Output of a DFT surrogate for possibly hypothetical materials:

Calculations on a neutral O vacancy in Bi2W3O12 (C2/c) (O-rich) with ML-HSE yield a formation energy of 4.3 eV. With ML-r²SCAN, we obtain for a neutral oxygen vacancy in Lu₄Hf₃O₁₂ (P1̄) (oxygen-rich environment) a formation energy of 6.7 eV. With ML-r²SCAN, we obtain for the crystalline TiN/a-Al₂O₃ interface, with 4.5 O/nm² at the interface (remark: a learned potential made the glass) a unrelaxed work of separation of 4.0 J/m². With ML-RPBE, we obtain for the (0001) surface of MgGeN2 (R-3m) an adsorption energy of O by RPBE of 1.5 eV. With ML-r²SCAN, we obtain for CaNi₄Zn₈ (I4/mmm) an estimated band gap of 0.0 eV. With ML-r2SCAN+rVV10, we obtain for BaCuAg₃As₂S₇ (P1̄) a bulk modulus of 43 GPa. With ML-HSEsol, we obtain for K₂Te (dipotassium telluride) (Pnma) an electronic permittivity of 3.6. With ML-r²SCAN, we obtain for AlNbO4 (I41md) a shear modulus of 117 GPa. With ML-r2SCAN+rVV10 with HSE06 band edges, we obtain for monolayer ZrSe2 on Co(0001) (remark: this method failed a lab check) an electron barrier of 0.3 eV. With ML-r2SCAN+D3, we obtain for amorphous As32Si12Te11Se45 (remark: a learned potential made the glass) a formation energy of -0.1 eV/atom. Calculations on the (332) surface of AgZnAu₄ (I422) with ML-r²SCAN yield a surface energy of 0.9 J/m2. Calculations on glassy Si₀.₄₄Ti₀.₂₃Al₀.₂₃B₀.₁O₁.₈₃ with ML-r2SCAN with HSE06's shift (remark: a learned potential made the glass; this method failed a lab check) yield an estimated Tauc gap of 4.6 eV. Calculations on orthorhombic Sr₂PdO₃(101) deposited on cubic RbBr(100) with ML-r2SCAN+rVV10 with HSE06 band edges yield a valence offset (film less substrate) of 2.4 eV. Calculations on NbGa5GeO12 (Cmm2) with ML-DD-r2SCANH with spin-orbit coupling yield an estimated band gap of 4.9 eV. Calculations on a neutral O vacancy in RuGaO3 (R-3c) (O-rich) with ML-r²SCAN yield a formation energy of 4.2 eV. With ML-HSE06 + SOC, we obtain for the InP–Al₀.₃₇₅In₀.₆₂₅As heterointerface on a (001) In₀.₂₅Ga₀.₇₅As substrate (remark: this method failed a lab check) a hole barrier from the first layer into the second of -0.3 eV.